Output of a DFT surrogate (not first-principles results).

W2MoSe3S6 (space group #161) was studied in ML-GW (G0W0 from r²SCAN), where its estimated lowest direct bandgap including spin-orbit interaction equals 1.61 eV. Within ML-hybrid DFT (HSE06), InCs3O3 (space group #12) is found to have an estimated lowest direct bandgap including spin-orbit interaction of 3.68 eV. C15H10BrClO3S (space group #2) was studied in ML-r²SCAN+rVV10, where its estimated lowest direct bandgap including spin-orbit interaction equals 3.43 eV. Within ML-DFT (r2SCAN), RbIrSe2O8 (space group #37) is found to have an estimated lowest direct bandgap including spin-orbit interaction of 1.64 eV. Within ML-r²SCAN+rVV10, LuNaK2I6 (space group #164) is found to have an estimated lowest direct bandgap including spin-orbit interaction of 3.52 eV. ordered Cs0.5Rb0.5PbBi (space group #44) was studied in ML-r²SCAN+rVV10, where its estimated lowest direct bandgap including spin-orbit interaction equals 0.43 eV. Fr2NS (space group Pnma) was studied in ML-hybrid DFT (HSE06), where its estimated lowest direct bandgap including spin-orbit interaction equals 2.22 eV. ordered Cs0.5K1.5TlCl3 (space group #12) was studied in ML-hybrid DFT (HSE06), where its estimated lowest direct bandgap including spin-orbit interaction equals 4.75 eV. Ca3SeS2 (space group #164) was studied in ML-hybrid DFT (HSE06), where its estimated lowest direct bandgap including spin-orbit interaction equals 3.82 eV. ordered Si0.5Sn0.5Sb2Se4 (space group #11) was studied in ML-hybrid DFT (HSE06), where its estimated lowest direct bandgap including spin-orbit interaction equals 0.97 eV. AlYTeO6 (space group #163) was studied in ML-hybrid DFT (HSE06), where its estimated lowest direct bandgap including spin-orbit interaction equals 5.82 eV. NpHgBr3 (space group #148) was studied in ML-hybrid DFT (HSE06), where its estimated lowest direct bandgap including spin-orbit interaction equals 2.39 eV.